Estimates, from a fitted model

# ML-estimated Debye temperature θ_D [K]; ML-estimated melting temperature [K]; ML-estimated bulk modulus [GPa]
Ta0.989Nb0.01W0.001C0.932 is 592 4056 347
TaAlPt2 is 227 2006 231
NbCuB is 523 1947 222
TaNiSi (P-62m) is 402 2082 216
GeTePt is 299 1454 147
Nb0.55Mo0.45B2 is 805 2869 287
Cr7S8 is 310 1527 82
Tl7Te4 is 94.3 729 26.1